Zr3B (R32) was studied in ML-r2SCAN meta-GGA, where its lowest plasma frequency equals 1.68 eV.
Ni3TeO6 (nickel orthotellurate) (R-3) (at 300 K) was studied in ML-r2SCAN+U, where its lattice thermal diffusivity equals 3.15 mm²/s.
Ga2MgIr8 (C2/m) was studied in ML-r2SCAN meta-GGA, where its absorption of a small sphere in water (700 to 1350 nm) equals 2.92 μm²/μm³.
Within ML-r2SCAN meta-GGA, HgIn2Mg2HfTe4S4 (Pm) is found to have a predicted least direct gap of 1.20 eV.
Within ML-r2SCAN meta-GGA, Ni5Sb (C2/m) is found to have an elastic constant (C11) of 288 GPa.
Within ML-r2SCAN meta-GGA, TlRb3N16O8F8 (Pbcn) is found to have an elastic constant (C66) of 6.7 GPa.
SrMgAg2Mn2 (P-3m1) was studied in ML-r2SCAN meta-GGA, where its elastic constant (C11) equals 96 GPa.
CuAs (Pmma) was studied in ML-r2SCAN+rVV10, where its resistivity times mean free path equals 14.1 ×10⁻¹⁶ Ω m².
Within ML-r2SCAN meta-GGA, YLa3 (P4/mmm) is found to have a cohesive energy with spin-orbit coupling of 3.86 eV/atom.
Within ML-r2SCAN shifted to the HSE06 gap, In2SrP2 (P2/m) is found to have an efficiency of an ideal solar cell 0.5 μm thick by direct absorption of 24.9 %.
Within ML-r2SCAN + SOC, Sn3Mg3Ge2Sb2I16 (P1) is found to have a conduction spin splitting coefficient α of 0.2627 eV Å.
Within ML-r2SCAN meta-GGA, NbNa7O6 (R3) is found to have a largest longitudinal g of 77 mV m/N.
Within ML-r2SCAN meta-GGA, AlYSi (Cmcm) is found to have a colour CIELAB (L*) of 78.0.
Bi2Mo2Ta3 (P4/mmm) was studied in ML-r2SCAN meta-GGA, where its bulk over shear modulus equals 2.48.
Within ML-r2SCAN meta-GGA, ordered Sr0.5Ca0.5PtO2 (Amm2) is found to have an elastic constant (C66) of 39.8 GPa.
Within ML-r2SCAN shifted to the HSE06 gap, Hf3Ca8GeO16 (P21/m) is found to have a refractive index at 589 nm of 1.91.
HfTeS4 (P2/m) (at 300 K) was studied in ML-r2SCAN+rVV10, where its median lifetime (heat carriers) equals 19.3 ps.
Within ML-r2SCAN meta-GGA, Zn2Sc8Se (C2/m) is found to have a density of 3.98 g/cm³.
Within ML-r2SCAN meta-GGA, ordered Ba0.75Ca0.25Cu5Sn2 (Pbam) is found to have a states at the Fermi level of 0.295 per eV per atom.
Within ML-r2SCAN meta-GGA, Ba2MgS3 (Cc) is found to have a mean longitudinal polar phonon of 30.4 meV.
Within ML-r2SCAN meta-GGA, Ra3Te2O9 (P63/mmc) is found to have a volume of 16.5 Å³ per atom.
Within ML-r2SCAN meta-GGA, Ca2CdSiSn4P6 (P42mc) is found to have an electron mass (along c) of 0.64 m_e.
SmSeF (P4/nmm) was studied in ML-HSE06 hybrid DFT, where its reflectance below the gap equals 0.174.
Zn2ScPN4 (I-4) was studied in ML-r2SCAN meta-GGA, where its electron polaron mass equals 0.76 m_e.